- amorphous Cu41Nb35Ta24 oxide: ML-r2SCAN+rVV10 (remark: a learned potential made the glass) density 5.80 g/cm³